{"formula": "Ca2Al18InGa18", "sg": "R-3m, rhombohedral", "xc": "ML-DFT (r2SCAN)", "interband ε2 (2 eV)": 26.3}
{"formula": "Zn3CdIn8Te4Se12", "sg": "P3", "case": "at 300 K", "xc": "ML-r²SCAN+rVV10", "lattice thermal conductivity [W/(m K)]": 2.31}
{"formula": "SrLa2MnSe5", "sg": "I4/mcm, tetragonal", "xc": "ML-r²SCAN+rVV10", "Young's modulus [GPa]": 66}
{"formula": "La3Zn2Al3", "sg": "Cmcm", "xc": "ML-DFT (r2SCAN)", "interband ε2 (3 eV)": 11.6}
{"formula": "Ni2Pd5Si4Au", "sg": "P-3m1, trigonal", "xc": "ML-DFT (r2SCAN)", "volume [Å³/atom]": 13.8}
{"formula": "Zr7Si8MoIr4", "sg": "P3, trigonal", "xc": "ML-DFT (r2SCAN)", "lowest plasma frequency [eV]": 1.70}
{"formula": "Tl6Zr7Tc(BO3)14", "sg": "R-3, rhombohedral", "xc": "ML-DFT (r2SCAN)", "cohesive energy [eV/atom]": 6.43}
{"formula": "NbRuP", "sg": "Pnma", "xc": "ML-DFT (r2SCAN)", "elastic constant (C66) [GPa]": 155.5}
{"formula": "PdGa3Si", "sg": "P21/m, monoclinic", "xc": "ML-DFT (r2SCAN)", "lowest plasma frequency [eV]": 4.57}
{"formula": "PuB2N", "sg": "R-3m, rhombohedral", "xc": "ML-DFT (r2SCAN)", "Debye temperature [K]": 516}
{"formula": "CsScF4", "sg": "Ama2", "xc": "ML-DFT (r2SCAN)", "Young's modulus [GPa]": 46.6}
{"formula": "LiSe2CuAs2", "sg": "P-6m2, hexagonal", "xc": "ML-r²SCAN shifted to the HSE06 gap", "predicted onset above band gap [eV]": 0.202}
{"formula": "PbFeF6", "sg": "C2/m, monoclinic", "xc": "ML-r²SCAN+U", "hole density of states mass [m_e]": 4.6}
{"formula": "Na2ScNpTe4", "sg": "P2/m, monoclinic", "xc": "ML-r²SCAN+rVV10", "Young's modulus [GPa]": 56}
{"formula": "ordered Hf0.5Zr0.5Ca", "sg": "Cmmm, orthorhombic", "xc": "ML-DFT (r2SCAN)", "interband ε2 (0.75 eV)": 42.3}
{"formula": "Ca3Al2Si3O12", "sg": "Ia-3d, cubic", "xc": "ML-hybrid DFT (HSE06)", "predicted band gap with spin-orbit coupling [eV]": 7.11}